According to an ML model of the study of a defect (r²SCAN, against HSE06's band edges), interstitial H (H_i) in rhombohedral InO6Y3 (space group R-3, rhombohedral) (remark: further charges may be stable) has a defect formation energy E_f (E_F at midgap, most favorable chemical potentials) of 0.90 eV.